ML-DFT-HSE06 predicts that C₁₅H₁₂ClN₅O in No. 4 has a predicted band gap of 3.80 eV.
ML-DFT-HSE06 gives CaGd₇B₁₄As₂ in No. 2 a predicted band gap of 0.00 eV.